Estimates, from a fitted model

compound | ML-estimated thermal conductivity [W/(m K)]
Ag3 S8 V4: 1.1
Ca1 La1 Mg1 Nb1 O6: 2.2
Sc0.36Al0.64N: 12
F4 Ir1: 3.3
Co1 Pb2: 16
B2 Co1: 40
Li2I: 11
KGaTe2: 1.3
CuCr0.14Sn1.86S4: 1.2
Al2 Cu1 Se4: 2.4
F1 Rb3 Te1: 0.8
Hg0.4Cd0.6Te: 1.0
Te0.89Se0.11 (P3121): 1.5
Si0.9Ag0.1O: 4.9
B1 Mg1 Ni1: 38
Ta1 Ti3: 13
Al1 Mo4 O8: 6.5
Cu2 Ho5 Mn2: 2.5
Cl7 Cs1 Tl2: 0.49
Cu1 O3 S1: 1.9
Fe2 Sb1: 7.0
Zr0.86Ti0.14CoSb: 11
Ho2 Pb1 Se1 Te3: 0.8
Cs1 O8 S2 Tm1: 1.8